Machine-learning estimates, not calculations

Q: What does ML-r²SCAN+rVV10 give for a tetragonal Zr3Te(110)/hexagonal MoP(0001) stack?
A: The ideal work of separation is 4.9 J/m2.

Task: estimate the ML-r²SCAN+rVV10 result for an orthorhombic Cr3C2(001)/cubic Nb3Au(110) stack.
Answer: ideal work of separation 4.71 J/m2

Task: estimate the ML-r²SCAN+rVV10 result for a cubic LaRh2(100)/monoclinic Pd7Se2(001) stack.
Answer: ideal work of separation 3.63 J/m2

Task: estimate the ML-r²SCAN+rVV10 result for a hexagonal Ti2AlC(0001)/cubic LaPd3(111) stack.
Answer: ideal work of separation 3.82 J/m2

Task: estimate the ML-r²SCAN+rVV10 result for a cubic InP(110)/rhombohedral RbNdSe2(0001) stack.
Answer: ideal work of separation 0.23 J/m2

Task: estimate the ML-r²SCAN+rVV10 result for an orthorhombic Ca2Ge(001)/tetragonal SrO2(001) stack.
Answer: ideal work of separation 1.45 J/m2

Task: estimate the ML-r²SCAN+rVV10 result for a cubic HoTe(100)/tetragonal Zr9S2(001) stack.
Answer: ideal work of separation 1.84 J/m2

Task: estimate the ML-r²SCAN+rVV10 result for a cubic Pd3Sn(110)/cubic Lu2Ti2O7(110) stack (remark: this method failed a lab check: work of separation).
Answer: ideal work of separation 1.02 J/m2